Rough figures, taken from calculations and perturbed at random

With approximate HSE, we obtain for a calcium–zinc defect pair (Ca<sub>Al</sub>–Zn<sub>Al</sub>) in sapphire (Al<sub>2</sub>O<sub>3</sub>) a charge-state transition level (0/−) referenced to the VBM of 1.2 eV.

With approximate HSE, we obtain for Mg on Hf's site next to interstitial H in HfO2 in Pca21 (remark: the host may rearrange around Mg_Hf–H_i(+1)) a charge-state transition level (+/−) referenced to the VBM of 0.82 eV.

With approximate HSE, we obtain for O on N's site next to a vacancy of Si in Si2N2O in Cmc21 (remark: O_N–v_Si(-3) may not be converged; O_N–v_Si can rearrange into a lower defect) a charge-state transition level (2−/3−) referenced to the VBM of 3.36 eV.

Calculations on an oxygen–vacancy defect pair (O<sub>S</sub>–v<sub>Mo</sub>) in 2H-MoS<sub>2</sub> in P6<sub>3</sub>/mmc with approximate HSE yield a charge-state transition level (0/−) referenced to the VBM of 0.08 eV.

Calculations on As on N's site next to interstitial Be in wurtzite GaN in P63mc with approximate HSE (remark: the host may rearrange around As_N–Be_i(0)) yield a charge-state transition level (2+/0) referenced to the VBM of 3.1 eV.

With approximate HSE, we obtain for a germanium–oxygen divacancy (v<sub>Ge</sub>–v<sub>O</sub>) in rutile GeO<sub>2</sub> in P4<sub>2</sub>/mnm (remark: the host may rearrange around v_Ge–v_O(+1); v_Ge–v_O can rearrange into a lower defect) a charge-state transition level (+/−) referenced to the VBM of 1.08 eV.

With approximate HSE, we obtain for a hafnium–yttrium defect pair (Hf<sub>Zr</sub>–Y<sub>Zr</sub>) in monoclinic ZrO<sub>2</sub> a charge-state transition level (0/−) referenced to the VBM of 0.35 eV.

Calculations on a carbon dopant on an oxygen site in hexagonal La<sub>2</sub>O<sub>3</sub> with approximate HSE (remark: the host may rearrange around C_O(+2)) yield a charge-state transition level (2+/0) referenced to the VBM of 3.11 eV.

With approximate HSE, we obtain for a carbon–gallium defect pair (C<sub>O</sub>–Ga<sub>In</sub>) in c-In<sub>2</sub>O<sub>3</sub> (remark: C_O–Ga_In(+6) may not be converged) a charge-state transition level (6+/4+) referenced to the VBM of 0.94 eV.

With approximate HSE, we obtain for a copper–gallium defect pair (Cu<sub>Ga</sub>–Ga<sub>As</sub>) in zinc-blende GaAs (remark: Cu_Ga–Ga_As can rearrange into a lower defect) a charge-state transition level (0/−) referenced to the VBM of 0.18 eV.

Calculations on a magnesium–silicon defect pair (Mg<sub>Si</sub>–Si<sub>C</sub>) in 4H-SiC with approximate HSE yield a charge-state transition level (3+/0) referenced to the VBM of 0.48 eV.

With approximate HSE, we obtain for a fluorine–vacancy defect pair (F<sub>O</sub>–v<sub>Mg</sub>) in rock-salt MgO a charge-state transition level (2+/+) referenced to the VBM of -0.05 eV.

Calculations on a missing oxygen atom in alpha-quartz SiO<sub>2</sub> in P3<sub>2</sub>21 with approximate HSE (remark: at or just beyond a band edge in HSE06) yield a charge-state transition level (−/2−) referenced to the VBM of 8.35 eV.

Calculations on Al on Y's site next to Al on Y's site in cubic Y2O3 in Ia-3 with approximate HSE yield a charge-state transition level (+/0) referenced to the VBM of 1.15 eV.

Calculations on a vacancy of Hf next to interstitial H in HfZrO4 in Pc (an ordered alloy) with approximate HSE (remark: the host may rearrange around v_Hf–H_i(0)) yield a charge-state transition level (0/−) referenced to the VBM of 1.34 eV.

Calculations on a vacancy of S next to interstitial H in zinc-blende ZnS in F-43m with approximate HSE yield a charge-state transition level (3+/+) referenced to the VBM of 0.15 eV.

Calculations on a phosphorus–tin defect pair (P<sub>C</sub>–Sn<sub>C</sub>) in diamond (C) with approximate HSE (remark: P_C–Sn_C(-1) may not be converged) yield a charge-state transition level (+/−) referenced to the VBM of 4.19 eV.

With approximate HSE, we obtain for a missing tungsten atom in 2H-WSe<sub>2</sub> a charge-state transition level (2−/3−) referenced to the VBM of 1.34 eV.

With approximate HSE, we obtain for a fluorine–antimony defect pair (F<sub>O</sub>–Sb<sub>Sn</sub>) in rutile SnO<sub>2</sub> (remark: at or just beyond a band edge in HSE06) a charge-state transition level (2+/0) referenced to the VBM of 2.72 eV.

Calculations on Pt on Si's site next to S on Si's site in diamond cubic Si in Fd-3m with approximate HSE yield a charge-state transition level (0/2−) referenced to the VBM of 1.49 eV.